Surrogate-model predictions

With ML-predicted r²SCAN+rVV10, we obtain for cubic FeNi3(110)/C15 YNi2(111) a work of separation (WoS) of 3.5 J m-2. Calculations on I41/amd ZrSiO4(100) on R-3m RbLuS2(0001) with ML-predicted r²SCAN+rVV10 yield a work of separation (WoS) of 0.3 J m-2. With ML-predicted r²SCAN+rVV10, we obtain for NaCl-type ThGe(100)/rhombohedral Ca2AsI(10-14) (remark: this method failed a lab check: work of separation) a work of separation (WoS) of 1.3 J m-2. With ML-predicted r²SCAN+rVV10, we obtain for AlB2-type yttrium disilicide (11-20)/tetragonal Sr2Nb5O9(001) a work of separation (WoS) of 1.1 J m-2. Calculations on tetragonal niobium phosphide (001)/cubic cadmium selenide (110) with ML-predicted r²SCAN+rVV10 (remark: this method failed a lab check: work of separation) yield a work of separation (WoS) of 2.1 J m-2. Calculations on tetragonal indium bismuthide (001)/cubic strontium titanate (100) with ML-predicted r²SCAN+rVV10 (remark: this method failed a lab check: work of separation) yield a work of separation (WoS) of 0.5 J m-2. Calculations on rock-salt lithium fluoride (100)/tetragonal barium calcium tungstate (110) with ML-predicted r²SCAN+rVV10 yield a work of separation (WoS) of 0.6 J m-2. With ML-predicted r²SCAN+rVV10, we obtain for A-type sesquioxide-structured lanthanum oxide (0001) covered by Cu3Au(111) (remark: this method failed a lab check: a work of adhesion's change between two substrates) an interfacial cleavage energy of 0.9 J m-2. With ML-predicted r²SCAN+rVV10, we obtain for kagome CoSn(0001)/hexagonal aluminum diboride (10-11) a work of separation (WoS) of 3.3 J m-2. With ML-predicted r²SCAN+rVV10, we obtain for Fm-3m Al(110) on Pm-3n W(100) a work of separation (WoS) of 4.7 J m-2. With ML-predicted r²SCAN+rVV10, we obtain for cubic cobalt monosilicide (100)/fcc silver(111) a work of separation (WoS) of 2.2 J m-2. Calculations on Fd-3m ZrW2(111) on Fm-3m Pd(111) with ML-predicted r²SCAN+rVV10 yield a work of separation (WoS) of 5.6 J m-2. With ML-predicted r²SCAN+rVV10, we obtain for I-42d SiO2(001) on P63mc CdS(11-20) a work of separation (WoS) of 1.1 J m-2. With ML-predicted r²SCAN+rVV10, we obtain for fcc palladium(100)/orthorhombic Pd3B(010) a work of separation (WoS) of 3 J m-2. Calculations on I4/mmm TiAl3(112) on Fm-3m VN(100) with ML-predicted r²SCAN+rVV10 yield a work of separation (WoS) of 2 J m-2. With ML-predicted r²SCAN+rVV10, we obtain for Fm-3m Pt(110) on R-3m Sr2NI(0001) (remark: this method failed a lab check: work of separation) a work of separation (WoS) of 0.7 J m-2. With ML-predicted r²SCAN+rVV10, we obtain for Cmcm LaRh(010) on Pm-3m ScAl3(110) a work of separation (WoS) of 2.3 J m-2. Calculations on hcp osmium(10-10)/tetragonal copper gallium sulfide (101) with ML-predicted r²SCAN+rVV10 (remark: this method failed a lab check: work of separation) yield a work of separation (WoS) of 2.2 J m-2. With ML-predicted r²SCAN+rVV10, we obtain for Fm-3m ScSe(100) on Pnma MoO3(100) (remark: this method failed a lab check: work of separation) a work of separation (WoS) of 2.1 J m-2. Calculations on L10 platinum manganese (001)/hexagonal Pt2Si3(10-10) with ML-predicted r²SCAN+rVV10 yield a work of separation (WoS) of 3.2 J m-2. With ML-predicted r²SCAN+rVV10, we obtain for hexagonal Sc5Ge3(10-11)/hexagonal Zr5Al3C(10-11) a work of separation (WoS) of 3.3 J m-2. Calculations on monoclinic Ni3Sn4(100)/orthorhombic Nb3B4(001) with ML-predicted r²SCAN+rVV10 yield a work of separation (WoS) of 4 J m-2. Calculations on fcc copper(110)/tetragonal CoPt(100) with ML-predicted r²SCAN+rVV10 yield a work of separation (WoS) of 3.7 J m-2. Calculations on hexagonal Ti2InN(0001)/α-Pt2Si(100) with ML-predicted r²SCAN+rVV10 yield a work of separation (WoS) of 4.8 J m-2. Calculations on Pnma IrSi(101) on P4/mmm NbRu(110) with ML-predicted r²SCAN+rVV10 yield a work of separation (WoS) of 4.9 J m-2. With ML-predicted r²SCAN+rVV10, we obtain for ZrSi2-type hafnium digermanide (010)/AuCu3-type TmIn3(110) a work of separation (WoS) of 2 J m-2. With ML-predicted r²SCAN+rVV10, we obtain for rhombohedral RbDyS2(0001)/monoclinic arsenic telluride (100) a work of separation (WoS) of 0.3 J m-2. With ML-predicted r²SCAN+rVV10, we obtain for monoclinic Nb2Se3(10-1)/tetragonal TiGa3(112) a work of separation (WoS) of 0.9 J m-2. Calculations on tetragonal molybdenum dioxide (100)/cubic ScPt3(111) with ML-predicted r²SCAN+rVV10 yield a work of separation (WoS) of 2.3 J m-2. Calculations on hexagonal thulium(0001)/rhombohedral molybdenum diboride (10-14) with ML-predicted r²SCAN+rVV10 yield a work of separation (WoS) of 3.8 J m-2. Calculations on monoclinic niobium triselenide (001)/trigonal Ge2As2Te5(0001) with ML-predicted r²SCAN+rVV10 (remark: this method failed a lab check: work of separation) yield a work of separation (WoS) of 0.3 J m-2. Calculations on F-43m BeSe(110) on Fm-3m HfO2(110) with ML-predicted r²SCAN+rVV10 yield a work of separation (WoS) of 1.8 J m-2.